# Approximate values from a learned model

Cs2SbF5 (space group Cmcm) / ML-r²SCAN / highest polar longitudinal optical phonon frequency: 533 1/cm
(NH4)2HPO4 (space group No. 14) / ML-r²SCAN+rVV10 / hole density-of-states effective mass: 17 m_e
intermetallic SrPd4In2Sn (space group No. 166) / ML-r²SCAN / interband contribution to ε2 at 3 eV: 6.9
CdGaAlTe4 (cadmium gallium aluminum telluride) (space group No. 82) / ML-r²SCAN / max. thickness-mode k²: 0.2 %